A N atom occupying a Te lattice site (N(Te)) in monoclinic CdAg2SiTeSe3 [No. 8] was studied in ML-r2SCAN+rVV10 with HSE06 band edges (remark: further charges may be stable), where its (-1/0) level relative to the valence band maximum equals 0.03 eV.

Within ML-r2SCAN with HSE06 band edges, a vanadium atom occupying a Zn lattice site in orthorhombic ZnDy2S4 [No. 62] (remark: further charges may be stable; 4f levels left out) is found to have a (-1/0) level relative to the valence band maximum of 3.18 eV.

Cs on Ca's site in CaAl2Si2O8 [P-1] was studied in ML-r2SCAN with HSE06 band edges (remark: further charges may be stable), where its (-1/0) level relative to the valence band maximum equals 1.72 eV.

An As atom occupying a F lattice site (As(F)) in tetragonal ZnBa2F6 [No. 139] was studied in ML-HSE (remark: further charges may be stable), where its (-1/0) level relative to the valence band maximum equals 3.55 eV.